Rough figures, taken from calculations and perturbed at random

{"compound": "GaAs", "system": "complex of a Ga vacancy and a N-for-As substitution", "method": "approximate hybrid DFT (HSE06)", "remark": "v_Ga can rearrange into a lower defect", "E_bind (N_As^{0} + V_Ga^{2-} ⇌ (N_As–V_Ga)^{2-}, positive if bound) [eV]": 1.23}